Estimates, from a fitted model

For each compound: ML-estimated characteristic Debye temperature [kelvin]; ML-estimated linear expansion coefficient [10⁻⁶/K]
Tl2Al, 105, 27.4
YbNi4B (P6/mmm), 343, 11.5
LuI2, 127, 24.7
oxygen monofluoride, 160, 40.8
Ga4Ta2Hf, 348, 9.3
LaRu3.8Os0.2Sb12 (No. 204), 272, 10.4
PrS2Si2, 353, 10.9
BBaCd, 192, 13.8
Ba2Mn2NiSe2O2, 233, 14.5
TaSeTe (No. 164), 171, 11.5
Sr2Al3P2O2, 410, 10.2
Y2Zr2S0.5Se6.5, 254, 11.7
K4B9Se9, 206, 25.9
AgGeY (No. 189), 334, 13.6
La3Ni2B2N2.32C0.58, 324, 10.3
TaFe1.23Te2.98S0.02, 183, 16.3